Estimated by a model fitted to DFT

Crystal & Theory & Remark & Work of separation [J/m^2] \\
\hline
R-3c AlF3 (01-12) on top of Pnma Sr2Si (100) & ML-r2SCAN+rVV10 & - & 0.7 \\
Rh (111) deposited on FeB-structured TiB (210) & ML-r2SCAN+rVV10 & this method has passed no lab check, and failed one on pairs that react & 5.4 \\